Calculated results with some random noise added

{"formula": "alpha-quartz silicon(IV) oxide", "case": "complex formed by an interstitial H atom and Sn substituting for Si", "xc": "approximate HSE06", "acceptor ionization energy (0/-) [eV]": 4.08}
{"formula": "calcium difluoride", "sg": "#225", "case": "Cr_i migration, fluorite-type, singly positive, unpaired electrons: 5", "xc": "approximate r2SCAN", "remark": "r2SCAN's barrier changed by -0.31 eV from the smaller supercell to the larger, so it may not be converged in the cell's size", "3D migration energy barrier Em [eV]": 1.29}
{"formula": "magnesium monoxide", "sg": "#225", "case": "Pd_i migration, rock-salt, doubly positive", "xc": "approximate r2SCAN", "3D migration energy barrier Em [eV]": 1.02}
{"formula": "tetragonal germanium(IV) oxide", "case": "N substituting for O", "xc": "approximate HSE06", "acceptor ionization energy (0/-) [eV]": 1.85}
{"formula": "diamond cubic elemental silicon", "case": "complex formed by an interstitial Fe atom and a substitutional Ga dopant", "xc": "approximate HSE06", "binding energy (energy cost of separating the pair) for (Ga_Si-Fe_i)^{0} formed from Ga_Si^{-} + Fe_i^{+} [eV]": 0.37}
{"formula": "4H-carborundum", "case": "complex formed by a missing Si atom and B substituting for Si", "xc": "approximate HSE06", "remark": "B_Si–v_Si can rearrange into a lower defect; v_Si can rearrange into a lower defect", "binding energy (energy cost of separating the pair) for (B_Si-v_Si)^{2-} formed from B_Si^{-} + v_Si^{-} [eV]": -0.11}
{"formula": "theta-Al2O3", "sg": "C2/m", "case": "Mg on Al's site next to Si on Al's site", "xc": "approximate HSE06", "binding energy (energy cost of separating the pair) for (Mg_Al-Si_Al)^{2-} formed from Mg_Al^{-} + Si_Al^{-} [eV]": -0.29}
{"formula": "wurtzite gallium mononitride", "case": "complex formed by Cd substituting for Ga and C substituting for Ga", "xc": "approximate HSE06", "binding energy (energy cost of separating the pair) for neutral defects [eV]": 3.46}
{"formula": "yttrium oxide fluoride", "sg": "#166", "case": "Ag_i migration, rhombohedral, singly positive", "xc": "approximate r2SCAN", "3D migration energy barrier Em [eV]": 2.57}
{"formula": "hafnium(IV) oxide", "sg": "#29", "case": "Ni_i migration, polar orthorhombic, doubly positive, unpaired electrons: 2", "xc": "approximate r2SCAN", "Em along [0 0 1] [eV]": 2.07}
{"formula": "indium gallium zinc oxide", "sg": "#10", "case": "complex formed by a missing In atom and Sn substituting for In, alloy in an ordered configuration", "xc": "approximate HSE06", "remark": "the host may rearrange around Sn_In–v_In(+1); the host may rearrange around v_In(0)", "binding energy (energy cost of separating the pair) for (Sn_In-v_In)^{+} formed from Sn_In^{+} + v_In^{0} [eV]": 0.38}
{"formula": "wurtzite AlN", "sg": "P63mc", "case": "Ca on Al's site next to interstitial H", "xc": "approximate HSE06", "binding energy (energy cost of separating the pair) for (Ca_Al-H_i)^{+} formed from Ca_Al^{0} + H_i^{+} [eV]": 1.08}
{"formula": "beta-gallium sesquioxide", "sg": "#12", "case": "complex formed by a missing Ga atom and Zr substituting for Ga", "xc": "approximate HSE06", "remark": "Zr_Ga–v_Ga(+2) can rearrange into a lower defect; the host may rearrange around Zr_Ga–v_Ga(+2); the host may rearrange around Zr_Ga–v_Ga(+1); Zr_Ga–v_Ga can rearrange into a lower defect", "(2+/+) thermodynamic transition level above the valence band edge [eV]": 0.85}
{"formula": "diamond-cubic Ge", "sg": "Fd-3m", "case": "As on Ge's site next to Sn on Ge's site", "xc": "approximate HSE06", "binding energy (energy cost of separating the pair) for neutral defects [eV]": 0.22}
{"formula": "zirconium(IV) oxide", "sg": "#137", "case": "H_i migration, tetragonal, singly positive", "xc": "approximate HSE06", "3D migration energy barrier Em [eV]": 0.57}
{"formula": "rhombohedral lanthanum aluminium oxide", "case": "complex formed by N substituting for O and N substituting for O", "xc": "approximate HSE06", "binding energy (energy cost of separating the pair) for (N_O-N_O)^{+} formed from N_O^{0} + N_O^{+} [eV]": 2.15}
{"formula": "CuAu-I ordered In0.5Ga0.5As", "case": "complex formed by an interstitial H atom and Te substituting for As, alloy in an ordered configuration", "xc": "approximate HSE06", "binding energy (energy cost of separating the pair) for (Te_As-H_i)^{2+} formed from Te_As^{+} + H_i^{+} [eV]": -0.28}
{"formula": "ordered Hf0.5Zr0.5O2", "sg": "#7", "case": "complex formed by Y substituting for Zr and Sr substituting for Hf, alloy in an ordered configuration", "xc": "approximate HSE06", "remark": "the host may rearrange around Sr_Hf–Y_Zr(+1); the host may rearrange around Sr_Hf–Y_Zr(0)", "(+/0) thermodynamic transition level above the valence band edge [eV]": 0.99}
{"formula": "boron nitride", "sg": "#216", "case": "Co_i migration, zinc-blende, net charge 0, unpaired electrons: 1", "xc": "approximate r2SCAN", "3D migration energy barrier Em [eV]": 1.38}
{"formula": "zinc monoselenide", "sg": "#216", "case": "Ar_i migration, zinc-blende, net charge 0", "xc": "approximate HSE06", "3D migration energy barrier Em [eV]": 0.83}
{"formula": "zinc-blende aluminium arsenide", "case": "complex formed by an interstitial H atom and O substituting for As", "xc": "approximate HSE06", "(2+/0) thermodynamic transition level below the conduction band edge [eV]": 2.02}
{"formula": "cobalt disilicide", "sg": "#225", "case": "Co-vacancy-assisted migration of Co-site Nb, fluorite-type", "xc": "approximate r2SCAN", "3D migration energy barrier Em [eV]": 2.61}
{"formula": "cubic yttrium sesquioxide", "sg": "#206", "case": "complex formed by an interstitial H atom and a missing Y atom", "xc": "approximate HSE06", "remark": "the host may rearrange around v_Y–H_i(+2); the host may rearrange around v_Y(+1)", "binding energy (energy cost of separating the pair) for (v_Y-H_i)^{2+} formed from v_Y^{+} + H_i^{+} [eV]": 0.86}
{"formula": "cubic scandium sesquioxide", "sg": "#206", "case": "complex formed by a missing Sc atom and a missing O atom", "xc": "approximate HSE06", "binding energy (energy cost of separating the pair) for neutral defects [eV]": 6.33}